Machine-learning estimates, not calculations

Pm-3m TiIr3(111) on Pm-3m Cu3Au(111) | ML-estimated r2SCAN+rVV10 | interfacial work of separation: 4.15 J/m²
β-Mo$_2$N(101) on tetragonal CdZnTe$_2$(100) [zincblende (110)] | ML-estimated r2SCAN+rVV10 (remark: this method failed a lab check: work of separation) | interfacial work of separation: 2.25 J/m²
cubic PdCu$_3$(110) on tetragonal KAlF$_4$(001) | ML-estimated r2SCAN+rVV10 (remark: this method failed a lab check: work of separation) | interfacial work of separation: 0.32 J/m²
orthorhombic ScSi(010) on orthorhombic RuAs$_2$(001) | ML-estimated r2SCAN+rVV10 (remark: this method failed a lab check: work of separation) | interfacial work of separation: 2.55 J/m²
rhombohedral CdCN$_2$(11$\bar{2}$0) on tetragonal Cs$_2$HgO$_2$(110) | ML-estimated r2SCAN+rVV10 | interfacial work of separation: 0.75 J/m²
CsCl-type NdHg(110) on trigonal Er$_2$O$_2$Se(0001) | ML-estimated r2SCAN+rVV10 (remark: this method failed a lab check: work of separation) | interfacial work of separation: 1.6 J/m²
hexagonal NbN(10$\bar{1}$2) on orthorhombic V$_3$B$_4$(001) | ML-estimated r2SCAN+rVV10 | interfacial work of separation: 5.36 J/m²
hexagonal Be(0001) on cubic Ge(111) | ML-estimated r2SCAN+rVV10 (remark: this method failed a lab check: work of separation) | interfacial work of separation: 2.13 J/m²
TaN(10$\bar{1}$0) [P$\bar{6}$m2] on cubic Co$_2$MnSi(111) | ML-estimated r2SCAN+rVV10 | interfacial work of separation: 2.95 J/m²
C15 YRh$_2$(111) on cubic MgPd(111) | ML-estimated r2SCAN+rVV10 | interfacial work of separation: 2.74 J/m²
orthorhombic YGe$_3$(010) on cubic SrTiO$_3$(110) | ML-estimated r2SCAN+rVV10 (remark: this method failed a lab check: work of separation) | interfacial work of separation: 1.5 J/m²
hexagonal NbB$_2$(10$\bar{1}$1) on fcc Th(110) | ML-estimated r2SCAN+rVV10 | interfacial work of separation: 3 J/m²